{"compound": "amorphous Ta63Ba37 oxide", "method": "ML-r2SCAN with HSE06's shift", "remark": "a learned potential made the glass; this method failed a lab check", "estimated Eg (Tauc) [eV]": 5.11}